Be3GePN5 in P-4, tetragonal was studied in ML-r2SCAN meta-GGA, where its mh equals 1.1 m₀.

PuCuBaO5 in P2/m, monoclinic was studied in ML-r2SCAN+U, where its mh equals 4 m₀.

Within ML-r2SCAN+rVV10, NaH in Fm-3m is found to have a mh of 1.4 m₀.

Within ML-r2SCAN meta-GGA, SnCs2F4 in Pmmn, orthorhombic is found to have a mh of 2.4 m₀.